Surrogate-model predictions

At the estimated r2SCAN level, the -3 state of N_int in HfO2 (polar orthorhombic) shows an energy barrier for diffusion (excluding formation) of 1.32 eV.
At the surrogate r2SCAN level, Ga migration by the interstitial mechanism in SiO2 in P3221 (α-quartz, charge +1) shows a hopping barrier for long-range diffusion of 0.41 eV.
According to ML-r2SCAN, Hf_int, q = +1 in 4H-SiC has an energy barrier for diffusion (excluding formation) of 2.13 eV.
At the estimated HSE06 level, the Sb_Si-Mn_i complex in silicon (remark: shallow levels aren't counted) shows a ε(+1/0) above the valence band maximum of 1.01 eV.
According to ML-estimated r2SCAN, W in interstitial configuration in charge state +6 in GaN (wurtzite) has an energy barrier for diffusion (excluding formation) of 2.17 eV.
At the ML-HSE06 level, Ge on Zr's site next to Si on Zr's site in monoclinic ZrO2 shows a complex binding energy for total charge -4 of -0.24 eV.
According to ML-predicted HSE06, a vacancy on the Ga sublattice adjacent to an extra K atom between lattice sites in β-Ga2O3 (remark: shallow levels aren't counted) has a 0/-1 ionization level above the VBM of 1.55 eV.
At the ML-predicted HSE06 level, Mo on Al's site next to interstitial Li in wurtzite AlN shows a charge-conserving binding energy for Mo_Al(-2) + Li_i(+1) → Mo_Al–Li_i(-1) of 1.99 eV.